compound & symmetry & functional & remark & result \\
\hline
AgY₃SiSe₇ & P6₃, No. 173 & ML-HSE06 hybrid DFT & - & high-frequency relative permittivity 7.56 \\
ZrGe₂(010) contact on AlGaAs₂(100) [zincblende (110)] & - & ML-r²SCAN+rVV10 with HSE06 band edges & this method failed a lab check & electron Schottky barrier 1.02 eV \\